ML-r2SCAN+rVV10 predicts that a zirconium silicon sulfide contact to 1L tungsten disulfide has a unrelaxed work of separation of 0.30 J/m².
ML-HSE06 hybrid DFT predicts that C12H17MnN3 [#2] has an estimated band gap of 3.65 eV.
ML-r2SCAN meta-GGA gives the Rh2La5As3Sb2 (01-14) surface [#164] an adsorption energy of N by r2SCAN of -0.84 eV.
ML-r2SCAN meta-GGA gives MgMnN2 [#141] a shear modulus of 158 GPa.
ML-HSE06 hybrid DFT predicts that AlHfY3SrN6 [#2] has an electronic permittivity of 6.58.
ML-r2SCAN meta-GGA predicts that K2TaF7 [Pnma] has a static dielectric constant of 6.8.
ML-r2SCAN+rVV10 gives amorphous Ti52Ni28Ta20 oxide (remark: a learned potential made the glass) a formation energy of -2.92 eV/atom.
ML-HSE06 hybrid DFT gives Ni3SiO [P4/mbm] a formation energy of -0.73 eV/atom.
ML-r2SCAN+rVV10 gives Zr2MgGeSe6 [#146] a shear modulus of 25.8 GPa.
ML-r2SCAN+U gives Fe2In3V3NbO15 [#186] a shear modulus of 72 GPa.
ML-r2SCAN+rVV10 with HSE06 band edges gives a Nb-on-As substitution in AlIn3As4 [#215] (remark: further charges may be stable) a transition level above valence band (0/-1) of 0.76 eV.
ML-r2SCAN meta-GGA gives HgBa2Ge [#225] (temperature: 300) a mean lattice thermal conductivity with one isotope of each element at 300 K by the Boltzmann equation in r2SCAN of 0.71 W/(m K).